Learned estimates of DFT results:

Q: What does ML-r²SCAN give for the C14H10Br2N2 (112) surface (space group P-4m2)?
A: The specific surface energy is 0.06 J/m2.